Neural-network predictions for possibly hypothetical materials

ML-r2SCAN+rVV10 gives a neutral As vacancy defect (Vac<sub>As</sub>) in cubic GeAs<sub>4</sub>Se<sub>8</sub> in F-43m (As-rich chemical potentials) a defect formation energy of 1.53 eV.
ML-r2SCAN meta-GGA gives monoclinic Al<sub>3</sub>Te<sub>5</sub> in P2<sub>1</sub> (remark: without LO-TO splitting) a top optical phonon of 366 cm-1.
ML-r2SCAN with HSE06 band edges gives a Na contact on AlN(000-1) (remark: this method failed a lab check) an electron barrier of 3.89 eV.
ML-BEEF-vdW, on RPBE's structures predicts that an orthorhombic Au<sub>17</sub>Ag<sub>6</sub>Pt(1 0 1) slab in Immm has an adsorption energy of COOH by BEEF-vdW of -0.41 eV.
an ML model of the study of adsorption in HSE06 (starting from r2SCAN's structures) gives the (331) surface of Cu3ZnO4 in Fm-3m an adsorption energy of H by HSE06 of -1.51 eV.
ML-r2SCAN meta-GGA predicts that a NbPd<sub>3</sub> contact on 4H-SiC(000-1) has an interface energy of 1.27 J/m².
ML-r2SCAN with HSE06 band edges predicts that N substituting for Se (N<sub>Se</sub>) in monoclinic CuSrSbOSe<sub>2</sub> in P2<sub>1</sub>/m (remark: further charges may be stable) has a transition level above valence band (0/-1) of 0.07 eV.
ML-r2SCAN meta-GGA predicts that Co<sub>42</sub>Fe<sub>27</sub>Ta<sub>16</sub>B<sub>15</sub> amorphous alloy (remark: a learned potential made the glass; the modulus is about 15% above a fully relaxed glass's) has a Young's modulus of 176 GPa.
ML-r2SCAN+rVV10 with HSE06 band edges gives Ga<sub>2</sub>O<sub>3</sub>(0001) (R-3c) deposited on PbBr<sub>2</sub>(001) (Pnma), lattice match 2 a valence offset (film less substrate) of -0.70 eV.
ML-r2SCAN meta-GGA predicts that Hf<sub>49</sub>W<sub>46</sub>Zn<sub>5</sub> amorphous alloy (remark: a learned potential made the glass) has a density of 15.38 g/cm³.
ML-DFT (PBEsol) predicts that a monoclinic AuY<sub>4</sub>PSe<sub>2</sub>(1 1 1) slab in P2/m has a surface energy of 0.78 J/m2.
ML-r2SCAN+rVV10 predicts that P4/nmm WO3(001) on Fd-3m ZnGa2O4(100) (remark: this method failed a lab check) has a work of separation of 1.74 J/m².
ML-r2SCAN meta-GGA gives amorphous Ir83Mg10Al7 oxynitride with 18% N (remark: a learned potential made the glass) a formation energy of -1.60 eV/atom.
ML-r2SCAN meta-GGA gives a Ni<sub>4</sub>B<sub>3</sub> contact on diamond(110) an interface energy of 3.99 J/m².
ML-GW (G₀W₀@r2SCAN) predicts that tetragonal Zr<sub>4</sub>Tb<sub>2</sub>Li<sub>3</sub>K<sub>3</sub>S<sub>14</sub> in P-42c (remark: 4f levels left out) has an estimated band gap of 2.55 eV.
ML-HSE06 hybrid DFT predicts that a-Y<sub>2</sub>O<sub>3</sub>-Sc<sub>2</sub>O<sub>3</sub>-SiO<sub>2</sub>-Al<sub>2</sub>O<sub>3</sub> (26.1 mol% SiO<sub>2</sub>, 23.5 mol% Sc<sub>2</sub>O<sub>3</sub> and 10.4 mol% Al<sub>2</sub>O<sub>3</sub>, balance Y<sub>2</sub>O<sub>3</sub>) (remark: a learned potential made the glass) has an estimated gap with tail states of 5.31 eV.
ML-r2SCAN meta-GGA predicts that La5Pt2Bi in I4/mcm has an estimated band gap of 0.00 eV.
ML-r2SCAN meta-GGA gives monoclinic TlAl<sub>3</sub>Hf<sub>12</sub>N<sub>2</sub> in C2/c a phonon-limited resistivity at 300 K of 148 μΩ cm.
an ML model of the study of a defect (r2SCAN+rVV10, against HSE06's band edges) gives Hf substituting for Sc (Hf<sub>Sc</sub>) in tetragonal scandium arsenate (ScAsO<sub>4</sub>) in I4<sub>1</sub>/amd (remark: further charges may be stable) a defect's formation energy in mid-gap, under the growth that favours it of -0.18 eV.
ML-r2SCAN+rVV10 predicts that monoclinic SnTh<sub>4</sub>Y<sub>2</sub>Se<sub>12</sub> in Pm has an estimated band gap of 0.99 eV.
ML-r2SCAN meta-GGA predicts that InTa2N2 in Pbca has an energy of formation of -0.91 eV/atom.
ML-r2SCAN, from the Fermi surface gives triclinic Cu<sub>3</sub>Ta<sub>3</sub>Mg<sub>3</sub>Hf<sub>3</sub>B in P1 a mean plasma frequency of 2.67 eV.
ML-r2SCAN meta-GGA gives the (110) surface of YSc2AlC in P4/mmm a surface energy of 1.59 J/m2.
ML-HSE06 hybrid DFT predicts that monoclinic Y<sub>4</sub>MgCaO<sub>8</sub> in P2<sub>1</sub>/m has a static permittivity of 19.5.